Estimated by a model fitted to DFT

We ran ML-estimated HSE06 on the Sc_Al–Co_i center in wurtzite AlN (P63mc) (remark: shallow levels aren't counted) and found that its transition level below conduction band (+2/+1) is 4.01 eV. When the Ca_Ga–Sn_Ga center in β-Ga2O3 (C2/m) is calculated with surrogate HSE06, the binding energy (positive if they attract) (Ca_Ga(0) + Sn_Ga(+1) → Ca_Ga–Sn_Ga(+1)) is 0.14 eV. When the Fe_Al–H_i center in α-Al2O3 is calculated with ML-estimated HSE06, the binding energy (positive if they attract) (Fe_Al(-1) + H_i(-1) → Fe_Al–H_i(-2)) is 0.37 eV. When the Sn–vacancy pair moving on the Nb sublattice in bcc Nb (Im-3m) is calculated with ML-estimated r2SCAN, the migration barrier is 1.11 eV. We ran surrogate HSE06 on the Be_Si–F_O center in sinoite (Si2N2O) and found that its binding energy (positive if they attract) (Be_Si(-2) + F_O(-1) → Be_Si–F_O(-3)) is -1.23 eV. When the Se_Si–Ni_i center in 4H-SiC is calculated with estimated HSE06 (remark: shallow levels aren't counted), the transition level above valence band (+1/0) is 2.14 eV. We ran ML-predicted HSE06 on the Be_Si–Sc_Si center in c-Si (remark: shallow levels aren't counted) and found that its transition level above valence band (-1/-2) is 0.92 eV. We ran ML-r2SCAN on the Ca–vacancy pair moving on the Zr sublattice in tetragonal ZrO2 (P42/nmc) (q = -6) and found that its migration barrier is 2.89 eV. When the Sc_Al–Li_i center in rhombohedral perovskite LaAlO3 is calculated with estimated HSE06 (remark: shallow levels aren't counted), the transition level below conduction band (+2/+1) is 5.22 eV. When the F_i–N_i center in m-HfO2 is calculated with estimated HSE06 (remark: shallow levels aren't counted), the transition level above valence band (+2/+1) is 1.44 eV. We ran surrogate HSE06 on Be on C's site next to interstitial Mn in C (Fd-3m) and found that its binding energy (positive if they attract) (Be_C(0) + Mn_i(+2) → Be_C–Mn_i(+2)) is 4.56 eV. We ran ML-predicted HSE06 on the Zn_Y–H_i center in cubic Y2O3 (Ia-3) (remark: shallow levels aren't counted) and found that its transition level below conduction band (+1/0) is 4.86 eV. When Li on Si's site next to interstitial K in alpha-quartz SiO2 (P3221) is calculated with ML-predicted HSE06, the binding energy (positive if they attract) (Fermi level at the valence band's top) is 0.22 eV. We ran ML-estimated HSE06 on the La_Zr–Zn_Zr center in monoclinic HfZrO4 (Pc) (compositionally ordered alloy) and found that its binding energy (positive if they attract) (La_Zr(0) + Zn_Zr(+1) → La_Zr–Zn_Zr(+1)) is 1.09 eV. We ran surrogate HSE06 on F on O's site next to Se on O's site in bixbyite In2O3 (Ia-3) and found that its binding energy (positive if they attract) (F_O(+1) + Se_O(+6) → F_O–Se_O(+7)) is -1.49 eV. We ran estimated HSE06 on the P_Si–Sb_Si center in beta-Si3N4 (P63/m) and found that its binding energy (positive if they attract) (P_Si(-1) + Sb_Si(-1) → P_Si–Sb_Si(-2)) is 0.61 eV.